Wherever a method is named below, the value is a machine-learned estimate of what it would give, not a calculation or measurement. Some random noise has been added.

The ML-estimated r2SCAN functional places the segregation energy (best interface site versus semiconductor bulk, negative values favour pile-up) for a substitutional Mg atom at the Nb3Au2/Ge(001) interface (remark: an idealized interface) at -1.99 eV.
Modelling the Zr_i defect at the buried interface of Hf3Si2 (U3Si2 type)-covered Si(111) (remark: an idealized interface) with ML-estimated r2SCAN, one finds that the best-site segregation energy is -2.0 eV.
ML-estimated r2SCAN | Mo at an interstitial site at the boundary between SiGe(001) and a film of Y2In (relaxed from COD 1539401) (remark: an idealized interface) | segregation energy per atom (most stable interface position minus a position inside the semiconductor) | about -1.8 eV
The ML-estimated r2SCAN dopant segregation energy (positive if the dopant prefers the semiconductor interior to every interface site) for the Ga_Ge substitutional defect located at the Ge(110)/TaSi2 boundary (remark: an idealized interface) is -0.5 eV.
The predicted best-site segregation energy for the ErBi/Si(110) interface with the Pt interstitial (remark: an idealized interface), using ML-estimated r2SCAN, is -2.36 eV.
Based on ML-estimated r2SCAN, the segregation energy for N substituting for Ge at the interface between Ni2Si (Co2Si type) and Ge(001) (remark: an idealized interface) is estimated at about -0.87 eV.
For the Nb_i defect where ScNiSi (relaxed from COD 1523283) meets Si(111) (remark: an idealized interface), ML-estimated r2SCAN gives the segregation energy per atom (most stable interface position minus a position inside the semiconductor) as about -0.5 eV.
The short answer is that the ML-estimated r2SCAN segregation energy per atom (most stable interface position minus a position inside the semiconductor) for an interstitial Fe atom at the interface that SiGe(110) forms with TiSi (remark: an idealized interface) is -2.9 eV.
Here the segregation energy (final minus initial energy as the dopant leaves the semiconductor interior for the best interface site) for S on a host lattice site located at the SiGe(001)/YSi (CrB type) boundary (remark: an idealized interface) is given by ML-estimated r2SCAN as about -4.5 eV.
What does ML-estimated r2SCAN give for the interface segregation energy (referenced to the dopant inside the semiconductor, negative if the best interface site attracts it) of the Cl interstitial in the interfacial region of Pt3Pb/Si(001) (remark: an idealized interface)? -3.28 eV.
The predicted interfacial segregation energy for a substitutional Mg atom located at the SiGe3(001)/amorphous Al0.7Ca0.3O1.35 boundary (remark: an idealized interface; a learned potential made the glass), using ML-estimated r2SCAN, is -2.3 eV.
The ML-estimated r2SCAN value of the bulk-to-interface transfer energy (dopant energy at the best interface site minus that in the semiconductor) for N substituting for Si at the interface of NiGe on Si(111) (remark: an idealized interface) is -1.6 eV.
The ML-estimated r2SCAN functional places the energy of segregation (dopant at the optimal interface site minus dopant in the semiconductor) for the Cr/Si(001) interface with the C-on-Si substitution (remark: an idealized interface) at -0.08 eV.
Evaluating the energy of segregation (dopant at the optimal interface site minus dopant in the semiconductor) for Sn substituting for Si at an interface site in the Li/SiGe(110) stack (remark: an idealized interface) with ML-estimated r2SCAN gives about -0.5 eV.
For reference, the ML-estimated r2SCAN interface segregation energy for Cl at an interstitial site located at the Si(001)/Sb boundary (remark: an idealized interface) is -4.6 eV.
The minimum segregation energy (interface minus semiconductor interior, at the most favourable site) for Zn at an interstitial site at the buried interface of La5Si3-covered Ge(001) (remark: an idealized interface), according to ML-estimated r2SCAN, is -2.41 eV.
